Output of a DFT surrogate for materials that may not exist (not simulated directly)

ML-r2SCAN+rVV10 predicts that Ti<sub>2</sub>NbZn<sub>2</sub> [I4/mmm, No. 139] has a crystal binding energy relative to isolated atoms of 4.09 eV per atom. ML-DFT (r2SCAN) gives CdInCl<sub>5</sub> [C2/c, No. 15] a crystal binding energy relative to isolated atoms of 2.75 eV per atom. ML-r2SCAN+rVV10 gives PtPbO4(GeO2) [P2/m] a crystal binding energy relative to isolated atoms of 4.51 eV per atom. ML-DFT (r2SCAN) predicts that AlGaF<sub>4</sub> [Cmcm, No. 63] has a crystal binding energy relative to isolated atoms of 4.76 eV per atom. ML-DFT (r2SCAN) predicts that Al<sub>2</sub>CrNi<sub>3</sub>Ag<sub>6</sub> [P4/mmm, No. 123] has a crystal binding energy relative to isolated atoms of 3.49 eV per atom. ML-r2SCAN+rVV10 gives MnGeF<sub>4</sub> [P-1, No. 2] a crystal binding energy relative to isolated atoms of 4.40 eV per atom. ML-DFT (r2SCAN) gives Sc<sub>10</sub>Ge<sub>2</sub>C<sub>9</sub> [P-6m2, No. 187] a crystal binding energy relative to isolated atoms of 6.22 eV per atom. ML-DFT (r2SCAN) gives AgAlTeSe [Cc, No. 9] a crystal binding energy relative to isolated atoms of 3.38 eV per atom. ML-DFT (r2SCAN) gives Y6Nb9Sb2Te3 [P21/m] a crystal binding energy relative to isolated atoms of 5.38 eV per atom. ML-DFT (r2SCAN) gives Si<sub>2</sub>Ag [Immm, No. 71] a crystal binding energy relative to isolated atoms of 3.77 eV per atom. ML-r2SCAN+rVV10 gives ZnAl2Te4 [P-31m] a crystal binding energy relative to isolated atoms of 3.18 eV per atom. ML-r2SCAN+rVV10 gives NaCa<sub>6</sub>Bi<sub>5</sub>Sb<sub>4</sub>Au<sub>4</sub> [Cmmm, No. 65] a crystal binding energy relative to isolated atoms of 3.40 eV per atom.